Approximate values from a learned model for possibly hypothetical materials (not calculations).

| Crystal | Theory | Remark | Electron barrier [eV] |
|---|---|---|---|
| single-layer MoSi2N4/TiSe2 | ML-r²SCAN+rVV10 with HSE06 band edges | this method failed a lab check | 1.79 |